Output of a DFT surrogate (not first-principles results)

[ML-HSE] AlICl6 (P21), As on Cl's site (remark: further charges may be stable): trap depth Ec − Et (0/-) = 0.96 eV
[ML-HSE] BaCuScTe2Se (Cmcm), Zn on Sc's site (remark: further charges may be stable): trap depth Ec − Et (0/-) = 1.03 eV
[ML-HSE] Zn2Si2AsP3 (C2, No. 5), arsenic vacancy (remark: further charges may be stable): trap depth Ec − Et (0/-) = 0.83 eV
[ML-HSE] SnZnP14 (Pnma, No. 62), oxygen replacing phosphorus (remark: further charges may be stable): trap depth Ec − Et (0/-) = 0.55 eV
[ML-r²SCAN with HSE06 band edges] Mn10TaTbSi2O28 (R-3m, No. 166), oxygen vacancy (remark: further charges may be stable; 4f levels left out): trap depth Ec − Et (0/-) = 0.62 eV
[ML-HSE] SbTeS10 (I41, No. 80), fluorine replacing sulfur (remark: further charges may be stable): trap depth Ec − Et (0/-) = 0.85 eV
[ML-HSE] GeAs2 (Pbam, No. 55), silicon replacing arsenic (remark: further charges may be stable): trap depth Ec − Et (0/-) = 0.86 eV
[ML-r²SCAN+rVV10 with HSE06 band edges] Ag2CdSnSeS3 (Cm), Li on Cd's site (remark: further charges may be stable): trap depth Ec − Et (0/-) = 1.06 eV